Surrogate-model predictions

| formula | theory | remark | work of separation [J m⁻²] |
|---|---|---|---|
| CuPd(110) on a Ta2O5(100) substrate | surrogate r2SCAN+rVV10 | this method failed a lab check: a work of adhesion's change between two substrates | 1.08 |
| R-3m Ti5Al2C3(0001) on I4/mmm Pt2Si(100) | surrogate r2SCAN+rVV10 | - | 4.59 |
| TaN(100) [Fm-3m] grown on TaAs2(20-1) [C2/m] | surrogate r2SCAN+rVV10 | - | 2.13 |
| P63mc GaN(11-20) on P21/m ZrS3(001) | surrogate r2SCAN+rVV10 | - | 0.33 |
| Fm-3m Au(110) on P63/mmc CuS(0001) | surrogate r2SCAN+rVV10 | - | 1.53 |
| NbO(100) [Pm-3m] grown on SrGa4(112) [I4/mmm] | surrogate r2SCAN+rVV10 | - | 2.9 |
| P63/mmc Ti2GaC(10-10) on F-43m ZnTe(110) | surrogate r2SCAN+rVV10 | this method failed a lab check: work of separation | 0.84 |
| SrTl(110) [Pm-3m] grown on GeTe(100) [Fm-3m] | surrogate r2SCAN+rVV10 | this method failed a lab check: work of separation | 1.12 |
| YPt2(100) [Fd-3m] grown on CaS(100) [Fm-3m] | surrogate r2SCAN+rVV10 | this method failed a lab check: work of separation | 1.05 |
| BaNb4O6(100) [P4/mmm] grown on YSF(10-10) [P63/mmc] | surrogate r2SCAN+rVV10 | this method failed a lab check: work of separation | 1.01 |
| Mo2GaC(10-10) [P63/mmc] grown on AlSb(110) [F-43m] | surrogate r2SCAN+rVV10 | this method failed a lab check: work of separation | 1.07 |
| YAg(110) [Pm-3m] grown on V2C(010) [Pbcn] | surrogate r2SCAN+rVV10 | - | 3.36 |
| CuInTe2(110) [I-42d] grown on HgCdO2(010) [C2/m] | surrogate r2SCAN+rVV10 | - | 0.84 |
| NbSe2(0001) [P63/mmc] grown on MgAl2C2(0001) [P-3m1] | surrogate r2SCAN+rVV10 | this method failed a lab check: work of separation | 1.42 |
| PdTe2(0001) [P-3m1] grown on CsCl(110) [Pm-3m] | surrogate r2SCAN+rVV10 | this method failed a lab check: work of separation | 0.27 |
| Y(0001) on a CaTiO3(001) substrate | surrogate r2SCAN+rVV10 | this method failed a lab check: a work of adhesion's change between two substrates | 2.24 |
| LuIr2(111) [Fd-3m] grown on RbAlF4(100) [P4/mbm] | surrogate r2SCAN+rVV10 | this method failed a lab check: work of separation | 0.94 |
| CuPd(110) on an OsO2(101) substrate | surrogate r2SCAN+rVV10 | this method has passed no lab check, and failed one on pairs that react | 1.99 |
| Nd(0001) [P63/mmc] grown on BiI3(0001) [R-3] | surrogate r2SCAN+rVV10 | this method failed a lab check: work of separation | 1.33 |
| Ta2AlC(0001) [P63/mmc] grown on Ba4Ta2O9(0001) [P63/m] | surrogate r2SCAN+rVV10 | this method failed a lab check: work of separation | 0.67 |
| Nb3B2(100) [P4/mbm] grown on LaS(100) [Fm-3m] | surrogate r2SCAN+rVV10 | - | 1.84 |
| Cr(110) [Im-3m] grown on In4Te3(010) [Pnnm] | surrogate r2SCAN+rVV10 | this method failed a lab check: work of separation | 1.46 |
| P63/mmc Tm(0001) on Pnma Ni2Ge(101) | surrogate r2SCAN+rVV10 | - | 3.7 |
| Pt(100) [Fm-3m] grown on HfZrO4(101) [P-1] [baddeleyite (-101)] | surrogate r2SCAN+rVV10 | this method failed a lab check: work of separation | 1.55 |